Approximate values from a learned model (not first-principles results)

## RhSbO4 in Pnc2
ML-r²SCAN+rVV10 results
E_coh per atom: 4.7 eV/atom

## Ac4Er16GeSe5 in P-4
ML-r2SCAN results
elastic stiffness C13: 34 GPa

## Li10Mg2Cd3Si5Se15S5 in P-1
ML-r²SCAN and r²SCAN+rVV10 results
refractive index n: 2.2

## magnesium zinc rhodium fluoride MgZnRh4F16 in Pnnm
ML-r2SCAN results
longitudinal speed of sound: 4.4 km/s